Machine-learning estimates for real and hypothetical materials (not first-principles results).

[ML-HSE06+SOC] Ge0.96875Sn0.03125/In0.375Ga0.625As0.25P0.75 on Ge(110) (remark: this method failed a lab check): electron barrier from the first layer into the second = 0.19 eV
[ML-r2SCAN+rVV10] amorphous As5Te83Se12 (remark: a learned potential made the glass): Young's modulus = 18.4 GPa
[ML-r2SCAN+rVV10] Ir(001)/Y₂Si₂O₇(111) (thortveitite type) (remark: this method failed a lab check): work of separation = 1.29 J/m²
[ML-r2SCAN] Au in Al at 450 K: free energy of segregation to grain boundaries = -0.46 eV